Approximate values: calculated results with some random noise added.

In the case of a Σ5(310) copper grain boundary containing a tight-site vacancy, with C segregated to interstitial position 1 and O to the loose substitutional site, the average segregation energy per defect from approximate r²SCAN (VASP, on a learned potential's structure, cutoff ev: 450, mesh ang: 32) is -1.21 eV.
Question: For the Σ5(210) CSL boundary of Cu (cell enlarged 2-fold) hosting C in interstitial cavity 3, what is the average segregation energy per defect in approximate r²SCAN (VASP, on a learned potential's structure, cutoff ev: 450, mesh ang: 32)? Answer: about -1.01 eV.
Q: What is the approximate r2SCAN average segregation energy per defect for the Σ5(210) CSL boundary of Cu (cell enlarged 2-fold) hosting C in interstitial cavity 2? A: about -1.01 eV.
For a system consisting of a Σ3(111) grain boundary in Cu with O in hole 2, the approximate LDA (VASP, on a learned potential's structure, grain ang: 16, mesh ang: 48, relaxed ang: 10) average segregation energy per defect is -0.15 eV.
Approximate r²SCAN (Ansatz, on a learned potential's structure, coarse mesh, grain ang: 14, relaxed ang: 10) average segregation energy per defect for a Ru (20-23) grain boundary with C at interstitial site 3, substitutional S at the loose site and a vacancy at the tight site: about -1.7 eV.
